Surrogate-model predictions

| crystal | functional | remark | result |
|---|---|---|---|
| P4/mmm NbIr(110) on Fdd2 Sr3As4(010) | estimated r2SCAN+rVV10 | this method failed a lab check: work of separation | work of separation per unit area 2.2 J/m2 |
| KZnF3(110) on a tetragonal PbTiO3(100) substrate | estimated r2SCAN+rVV10 | - | work of separation per unit area 1.16 J/m2 |
| Nb4AlC3(0001) on a HfB12(100) substrate | estimated r2SCAN+rVV10 | - | work of separation per unit area 4.84 J/m2 |
| Pnma NdGaO3(100) on I-42m Cu2ZnGeSe4(001) | estimated r2SCAN+rVV10 | - | work of separation per unit area 0.76 J/m2 |
| NbRu(110) on a Sc3InN(100) substrate | estimated r2SCAN+rVV10 | - | work of separation per unit area 3.9 J/m2 |
| YZn(100) on a SrCl2(110) substrate | estimated r2SCAN+rVV10 | this method failed a lab check: work of separation | work of separation per unit area 0.7 J/m2 |
| I41/a SrAu2O4(100) on P-3m1 CaMg2N2(0001) | estimated r2SCAN+rVV10 | - | work of separation per unit area 2.07 J/m2 |
| Fd-3m LaMg2(111) on F-43m BP(111)B | estimated r2SCAN+rVV10 | this method failed a lab check: work of separation | work of separation per unit area 3.25 J/m2 |
| TiO2(101) (I41/amd) on a PbO(100) substrate | estimated r2SCAN+rVV10 | - | work of separation per unit area 0.39 J/m2 |
| Co2B(211) on an Ag2F(01-11) substrate | estimated r2SCAN+rVV10 | - | work of separation per unit area 2.23 J/m2 |
| LaMg(111) on an In(001) substrate | estimated r2SCAN+rVV10 | - | work of separation per unit area 2.3 J/m2 |
| Sc(0001)/orthorhombic perovskite-structured CaTiO3(100) interface | estimated r2SCAN+rVV10 | this method failed a lab check: a work of adhesion's change between two substrates | interface separation energy 2.67 J/m2 |